Within ML-r2SCAN meta-GGA, amorphous SiO2/HfO2 with a mixed-oxide dipole layer (75% Rb, 25% Ce) (remark: a learned potential made the glass; this method failed a lab check; the HfO2 is largely crystalline) is found to have a Vth change of -1.559 V.
Within ML-r2SCAN meta-GGA, Mg5Ga4Sn in P4/mmm, tetragonal is found to have a bulk elastic modulus of 54 GPa.
Within ML-r2SCAN meta-GGA, a dilute Mn solute in W in Im-3m is found to have a solution energy relative to the elemental solute of 0.63 eV.
Within ML-r2SCAN meta-GGA, Ca2MgIn2B6O15 in R-3, rhombohedral (remark: without LO-TO splitting) is found to have a maximum zone-center phonon frequency (no LO-TO splitting) of 1405 cm-1.
Within ML-HSE06 + spin-orbit coupling, the In0.5625Ga0.4375As/Al0.625Ga0.375As0.4375Sb0.5625 heterojunction on a (001) In0.9375Al0.0625P substrate (remark: this method failed a lab check) is found to have an Ec(Al0.625Ga0.375As0.4375Sb0.5625) - Ec(In0.5625Ga0.4375As) of 1.04 eV.
Within ML-r2SCAN+D3, a-Ge37Si6S57 (remark: a learned potential made the glass) is found to have a predicted electronic gap not counting tail states of 2.06 eV.
the Y0.5Bi0.5ScO3/BiAl0.5Ga0.5O3 heterojunction on a (001) AgTaO3 substrate was studied in an ML model of a dielectric-dependent hybrid + spin-orbit coupling (remark: this method failed a lab check), where its Ev(Y0.5Bi0.5ScO3) - Ev(BiAl0.5Ga0.5O3) equals 0.29 eV.
Within ML-r2SCAN meta-GGA, Br in Al at 850 K is found to have a ΔG_seg (bulk → GB) of -1.60 eV.